Estimates from a network trained on simulations for known or invented materials (not first-principles results)

formula  space group  case  method  remark  result
Bi2O2(SO4)  P21/c  -  ML-DFT (r2SCAN)  -  effective mass (holes) 2.84 m_e
InP3 on 4H-SiC(0001)  -  -  ML-r2SCAN with HSE06 band edges  this method failed a lab check  electron barrier height 0.77 eV
Sr3Pd  Pnma  (011) surface  ML-DFT (r2SCAN)  -  work function φ 2.52 eV
Au  Pm-3n  Ru as a dilute alloying solute  ML-DFT (r2SCAN)  -  heat of solution with respect to the pure elemental solute 1.30 eV
CeCrSiN  P4/nmm  -  ML-DFT (r2SCAN)  -  predicted electronic band gap 0.00 eV
a-ZrSiAlON (22 at.% Zr, 7.2 at.% Si, 6.9 at.% Al, 54.3 at.% O and 9.6 at.% N)  -  -  ML-r2SCAN+rVV10  a learned potential made the glass  ρ 4.57 g/cc
ZrSnSiO6  Cm  -  ML-r2SCAN+rVV10  -  formation energy from the elements -2.83 eV/atom
V2NiRh9  P4/mmm  -  ML-DFT (r2SCAN)  -  Drude plasma energy ħΩ_p 4.74 eV
ordered Na0.5Li1.5BeF4  Ima2  -  ML-DFT (r2SCAN)  without LO-TO splitting  highest optical phonon frequency at Γ 915 1/cm
LiSiB6  Cmce  -  ML-r2SCAN+rVV10  -  shear modulus G 150 GPa
Nb3SiBr6 homobilayer  -  -  ML-r2SCAN+rVV10  this method failed a lab check  W_sep 0.240 J m⁻²
Ni2AuGa2  P4/mbm  (310) surface  ML-DFT (r2SCAN)  -  work function φ 4.72 eV
V2AsPdO8F2  P-1  -  ML-r2SCAN+U  -  conduction-band effective mass 2.19 m_e
BaSrCeZrO6  P21  -  ML-DFT (r2SCAN)  -  bulk elastic modulus 136 GPa
ZnAsF5  C2/c  -  ML-DFT (r2SCAN)  -  conduction-band effective mass 1.38 m_e
crystalline CuRu/a-HfO2  -  -  ML-DFT (r2SCAN)  a learned potential made the glass; this method failed a lab check  WF_eff 4.52 eV
BaSnxTi1−xO3 (x = 0.25)/BaZrxGe1−xO3 (x = 0.5) heterojunction on KTaO3(001)  -  -  an ML model of a dielectric-dependent hybrid with spin–orbit coupling  this method failed a lab check  conduction band offset of BaZr0.5Ge0.5O3 with respect to BaSn0.25Ti0.75O3 2.55 eV
amorphous strontium yttrium aluminum oxide (Y/(Sr+Y+Al) = 0.22, Al/(Sr+Y+Al) = 0.14)  -  -  ML-r2SCAN+rVV10  a learned potential made the glass  Young's modulus 66 GPa
AlxGa1−xAs (x = 0.125)/AlAs1−xSbx (x = 0.125) heterojunction on Ge(110)  -  -  ML-HSE06 with spin–orbit coupling  this method failed a lab check  conduction band offset of AlAs0.875Sb0.125 with respect to Al0.125Ga0.875As -0.08 eV
BaScLiSe3  Pnma  -  ML-r2SCAN+rVV10  without LO-TO splitting  highest optical phonon frequency at Γ 370 1/cm
a-Te-As-Si-Se (32 at.% As, 20 at.% Si and 5 at.% Se, balance Te)  -  -  ML-r2SCAN+D3  a learned potential made the glass  formation energy 0.05 eV/atom
a-TeLaON (25.8 at.% Te, 13.9 at.% La, 36.2 at.% O and 24.1 at.% N)  -  -  ML-hybrid DFT (HSE06)  a learned potential made the glass  predicted electronic gap counting tail states 2.88 eV
Cu3NbSe4(110) with a ScAlN2(010) [wurtzite (10-10)] overlayer  -  -  ML-r2SCAN+rVV10 with HSE06 band edges  -  valence band offset of ScAlN2 with respect to Cu3NbSe4 -0.28 eV
Ba(AsF6)2  P1  sulfur on the arsenic site  ML-r2SCAN+rVV10 with HSE06 band edges  further charges may be stable  ε(1+/0) − Ev 4.32 eV